{"formula": "a-Sb63Ga37", "xc": "ML-r²SCAN+D3", "remark": "a learned potential made the glass", "estimated bandgap without tail states [eV]": 1.19}
{"formula": "a-P27Si7S66", "xc": "ML-r²SCAN+D3", "remark": "a learned potential made the glass", "estimated bandgap without tail states [eV]": 2.56}
{"formula": "amorphous Al45Si33Y14Ti8 oxide", "xc": "ML-r2SCAN", "remark": "a learned potential made the glass", "estimated energy gap including band tails [eV]": 3.40}
{"formula": "a-Si0.73Sc0.24Ta0.03O1.132N0.509", "xc": "ML-HSE06", "remark": "a learned potential made the glass", "estimated energy gap including band tails [eV]": 4.22}
{"formula": "amorphous Al51Sb27Mg22 oxide", "xc": "ML-HSE06", "remark": "a learned potential made the glass", "estimated energy gap including band tails [eV]": 4.31}
{"formula": "amorphous Ge36Si7Se41S16", "xc": "ML-HSE06", "remark": "a learned potential made the glass", "estimated bandgap without tail states [eV]": 2.22}
{"formula": "amorphous Si69Be26Y5 oxynitride with 33% N", "xc": "ML-HSE06", "remark": "a learned potential made the glass", "estimated energy gap including band tails [eV]": 4.60}
{"formula": "amorphous Te26As23Se51", "xc": "ML-r²SCAN+D3", "remark": "a learned potential made the glass", "estimated bandgap without tail states [eV]": 1.32}
{"formula": "a-Sb24Si11S53Te12", "xc": "ML-HSE06", "remark": "a learned potential made the glass", "estimated bandgap without tail states [eV]": 2.24}
{"formula": "a-Si47Ge7Ga9Te37", "xc": "ML-HSE06", "remark": "a learned potential made the glass", "estimated bandgap without tail states [eV]": 1.62}
{"formula": "amorphous Al53Si47 oxynitride with 29% N", "xc": "ML-HSE06", "remark": "a learned potential made the glass", "estimated energy gap including band tails [eV]": 4.43}
{"formula": "a-As40Ga21Se39", "xc": "ML-HSE06", "remark": "a learned potential made the glass", "estimated bandgap without tail states [eV]": 1.99}
{"formula": "a-Si0.73Sc0.27O1.573N0.194", "xc": "ML-r2SCAN", "remark": "a learned potential made the glass", "estimated energy gap including band tails [eV]": 3.61}
{"formula": "a-Si0.64Sc0.2La0.16O0.948N0.581", "xc": "ML-r2SCAN", "remark": "a learned potential made the glass", "estimated energy gap including band tails [eV]": 3.18}
{"formula": "amorphous Ge55La24Ti21 oxide", "xc": "ML-HSE06", "remark": "a learned potential made the glass", "estimated energy gap including band tails [eV]": 4.72}
{"formula": "amorphous Si81Fe19 oxynitride with 40% N", "xc": "ML-r2SCAN", "remark": "a learned potential made the glass", "estimated energy gap including band tails [eV]": 2.39}